ML estimates for real and hypothetical materials (not calculations)

[ML-r2SCAN+U] PuSr2O4 in Pbam: estimated energy band gap = 1.86 eV